A fitted model's guesses for known or invented materials (not first-principles results):

## CaIn2N (Cmcm, No. 63)
ML-r2SCAN meta-GGA results
bulk modulus B: 63 GPa

## MgSc2Si (P63/mmc, No. 194)
ML-DFT (PBEsol) results
bulk modulus B: 63 GPa

## CdSi2Y2 (Cmmm, No. 65)
ML-r2SCAN meta-GGA results
bulk modulus B: 80 GPa

## Ag3NaP4 (R-3m, No. 166)
ML-r2SCAN meta-GGA results
bulk modulus B: 56 GPa

## CoInPt6SmZn (Pmm2, No. 25)
ML-r2SCAN meta-GGA results
bulk modulus B: 177 GPa

## Nb2S4Si (P1, No. 1)
ML-r2SCAN+rVV10 results
bulk modulus B: 68 GPa

## Dy5Mn6Ru9C10 (Pm)
ML-r2SCAN meta-GGA results
bulk modulus B: 178 GPa

## CaLa2Se4 (P2/m, No. 10)
ML-r2SCAN+rVV10 results
bulk modulus B: 42 GPa

## Al2Pd3Zr (P6/mmm, No. 191)
ML-r2SCAN meta-GGA results
bulk modulus B: 161 GPa

## Ge2LaPt3 (P6/mmm, No. 191)
ML-r2SCAN meta-GGA results
bulk modulus B: 152 GPa

## Y3Zr2Fe2 (C2/m)
ML-r2SCAN meta-GGA results
bulk modulus B: 59 GPa

## Y2Dy4O8Te (I4/mmm)
ML-r2SCAN+rVV10 results
bulk modulus B: 113 GPa